We used a machine-learned model to estimate what the named method would give for every value below; these are not calculations or measurements. Some random noise has been added.

Estimated r2SCAN | the Ti_i defect at the Ru2Si (Co2Si type)/SiGe(110) interface (remark: an idealized interface) | interface segregation energy (lowest-energy interface site minus semiconductor bulk site) | -2.46 eV
According to estimated HSE06, the pair binding strength (energy by which the neutral pair lies below its separate neutral constituents) for Al at an interstitial site as a nearest neighbour of one Ni atom in place of a host Ca atom in fluorite CaF2 equals 3.7 eV.
For reference, the estimated HSE06 neutral-pair binding energy (positive when the pair is more stable than its separate neutral parts) for the nearest-neighbour configuration of Ta on the B sublattice and an interstitial Cl atom in BN (P63/mmc) is 4.71 eV.
The entry for a defect pair in Cu2O with the Sn-on-Cu substitution next to Ta occupying one Cu site records the estimated HSE06 neutral-state binding energy as 1.2 eV.
For BN (F-43m) with a single Cr interstitial sitting right next to the H_N substitutional defect, estimated HSE06 gives the neutral binding energy (referenced to the two isolated neutral defects, positive if pairing is favoured) as about 6.02 eV.
Question: For the Nb(110)/LiTaO3(10-10) (lithium niobate structure) interface after the addition of F at an areal density of 10.7 nm^-2 (remark: this method failed a lab check: a work of adhesion's change between two substrates), what is the interfacial work of separation (both surfaces relaxed, impurity retained by the one that binds it more strongly) in estimated r2SCAN+rVV10? Answer: about 0.88 J/m2.
Method: estimated HSE06; property: neutral complex binding energy; structure: an interstitial Pt atom as a nearest neighbour of N substituting for O in bixbyite Y2O3; value: about 3.91 eV.
Density functional theory with estimated r2SCAN puts the interfacial segregation energy (energy at the preferred interface site, taking the semiconductor interior as zero) for interstitial Hf at the Mo/Si(110) interface (remark: an idealized interface) at -3.3 eV.
For Cu(111) on Ta-ended tungsten carbide-type TaN(0001) with 9.6e14 atoms/cm² of O where the two meet (remark: not checked against measurements), the film-substrate work of separation (including relaxation, with the impurity remaining on the surface where it is more stable) at the estimated r2SCAN level of theory is 0.9 J/m2.
Within the estimated HSE06 approximation, the neutral-pair binding energy (positive when the pair is more stable than its separate neutral parts) for one Bi atom in place of a host N atom and a single Ba atom replacing Al in adjacent positions in the wurtzite AlN lattice takes the value 1.1 eV.
For Al(111) on rhombohedral trifluoride-type AlF3(01-12) with an amount of H equivalent to 0.60 ML between them (remark: this method failed a lab check: a work of adhesion's change between two substrates), the estimated r2SCAN+rVV10 work of separation (relaxed separated slabs minus the joined interface, per unit area, with the impurity on its preferred side) is 0.47 J/m².
Checked the estimated r2SCAN work of separation for fluorite-type CoSi2(111) coated with NiAl(110), with 5.1e14 H atoms per square centimetre at the boundary (remark: not checked against measurements) and got 1.6 J/m².
For a system consisting of substitutional In on the W site and substitutional Cd on the W site on neighbouring sites in bulk 2H-WS2, the estimated HSE06 pairing energy (isolated neutral defects minus neutral pair, positive if bound) is about 1.1 eV.
Result for substitutional In on the Si site at an interface site in the YB2/Si(111) stack (remark: an idealized interface), estimated r2SCAN level, segregation energy (best interface site versus semiconductor bulk, negative values favour pile-up): about -1.13 eV.
In this work, the defect-pair binding energy for Ge containing the Br_Ge substitutional defect and Co substituting for Ge as nearest neighbours (remark: all defects neutral) at the estimated HSE06 level is 1.45 eV.
Based on estimated HSE06, the defect binding energy (pair and separate parts all uncharged, positive means bound) for a complex of Ru substituting for Ge and the Fe interstitial at nearest-neighbour separation in rutile GeO2 is estimated at about 3.1 eV.
The estimated HSE06 prediction for the sequential binding energy (energy with which the preformed neutral cluster holds one further neutral interstitial) of an extra Co atom between lattice sites added to a complex of one vacancy and two Al on adjoining lattice sites in Ge is about 2.7 eV.
